Estimated by a model fitted to DFT

Formula; Symmetry; System; Method; Result
3C-SiC; -; Si-site vacancy paired with a Ge-on-C substitution; ML-estimated hybrid DFT (HSE06); binding energy (positive if they attract) (Ge_C(+1) + v_Si(0) → Ge_C–v_Si(+1)) 3.19 eV
wurtzite GaN; P63mc, no. 186; N-site vacancy paired with a Mg-on-Ga substitution; surrogate hybrid DFT (HSE06); binding energy (positive if they attract) (between neutral defects) 3.9 eV
low quartz (SiO2); -; interstitial Li paired with a Be-on-Si substitution; surrogate hybrid DFT (HSE06); binding energy (positive if they attract) (Fermi level at the conduction band's bottom) 1.08 eV
HfO2; Pca21; Ta on Hf's site next to Te on O's site; ML-hybrid DFT (HSE06); binding energy (positive if they attract) (Ta_Hf(-3) + Te_O(0) → Ta_Hf–Te_O(-3)) 1.3 eV